* Cs2ThF6 (Immm), Cs interstitial: ML-DFT-HSE06 (remark: further charges may be stable) transition level above valence band (+1/0) 7.9 eV
* La8SiGe3Te4 (P3): ML-PBEsol + SOC resistivity at 300 K 96 μΩ cm
* MgNi2Si2 (I-4m2): ML-DFT-r2SCAN plasma frequency 5.3 eV
* Li2CaTe2 (P-3m1): ML-r²SCAN+rVV10, quasi-harmonic to first order mean linear thermal expansion at 300 K by r2SCAN 19 10⁻⁶/K
* glassy 54.7SnO2–34.7WO3–5.3In2O3–5.3ZrO2 (mol%): ML-r²SCAN+rVV10 (remark: a learned potential made the glass) formation energy -2.0 eV/atom
* TlAlGeS3 (P2_1/m), Mn replacing Al: ML-r²SCAN with HSE06 band edges (remark: further charges may be stable) transition level above valence band (0/-1) 0.2 eV
* ordered In0.25Ga0.75P (P-43m), vacancy on the P sublattice: ML-r²SCAN with HSE06 band edges (remark: further charges may be stable) transition level above valence band (0/-1) 1.2 eV
* TiN(001) on BaWO4(001) (scheelite structure): ML-r²SCAN+rVV10 with HSE06 band edges electron barrier 1.0 eV